crystal	functional	interface energy [J/m²]
TiN/ZnSe(001) metal-semiconductor junction	ML-r²SCAN	1.28
ZrPd3/InP(110) metal-semiconductor junction	ML-r²SCAN	0.86